* Fe3Pb in Fm-3m, no. 225, (Fe_Pb + Pb_Fe) defect complex, charge: 0: ML-DFT (r2SCAN) formation energy of a close antisite pair 0.81 eV
* La4ScMo5 in P4/mmm, Sc and La on each other's sites, charge: 0: ML-DFT (r2SCAN) formation energy of a close antisite pair -0.08 eV
* BeZnSi2P4 in I-4, no. 82, (Si_Zn + Zn_Si) defect complex, charge: 0: ML-DFT (r2SCAN) formation energy of a close antisite pair 0.93 eV
* LaIrIn in P-62m, no. 189, (In_La + La_In) defect complex, charge: 0: ML-DFT (r2SCAN) formation energy of a close antisite pair 1.51 eV
* MgTi4Pt5 in P4/mmm, no. 123, (Mg_Ti + Ti_Mg) defect complex, charge: 0: ML-DFT (r2SCAN) formation energy of a close antisite pair 0.17 eV
* Hf3GeO8 in P-43m, no. 215, (Ge_Hf + Hf_Ge) defect complex, charge: 0: ML-DFT (r2SCAN) formation energy of a close antisite pair 2.29 eV
* V4Ge23 in P63/mmc, no. 194, interchange of one Ge atom and one V atom, charge: 0: ML-DFT (r2SCAN) formation energy of a close antisite pair 2.44 eV
* RhAu3 in Pm-3m, no. 221, (Au_Rh + Rh_Au) defect complex, charge: 0: ML-DFT (r2SCAN) formation energy of a close antisite pair 0.07 eV
* ZnCN2 in Pna21, C and Zn on each other's sites, charge: 0: ML-DFT (r2SCAN) formation energy of a close antisite pair 4.65 eV
* KBaP in R3m, no. 160, (K_P + P_K) defect complex, charge: 0: ML-DFT (r2SCAN) formation energy of a close antisite pair 2.81 eV
* Cs2Ta3Nb2Ag3O15 in Cc, Ag and Ta on each other's sites, charge: 0: ML-DFT (r2SCAN) formation energy of a close antisite pair 2.72 eV
* Ag2CdSiSeS3 in Cm, no. 8, (Ag_Cd + Cd_Ag) defect complex, charge: 0: ML-DFT (r2SCAN) formation energy of a close antisite pair 0.11 eV
* CaGaNbO5 in C2/c, no. 15, (Ga_Nb + Nb_Ga) defect complex, charge: 0: ML-DFT (r2SCAN) formation energy of a close antisite pair 1.02 eV
* Ti4Si3N in R-3m, no. 166, (Si_N + N_Si) defect complex, charge: 0: ML-DFT (r2SCAN) formation energy of a close antisite pair 3.23 eV
* HfSn3O8 in P-1, no. 2, (Hf_Sn + Sn_Hf) defect complex, charge: 0: ML-DFT (r2SCAN) formation energy of a close antisite pair -0.09 eV
* CaSn2O5 in C2/c, no. 15, (Ca_Sn + Sn_Ca) defect complex, charge: 0: ML-DFT (r2SCAN) formation energy of a close antisite pair 2.09 eV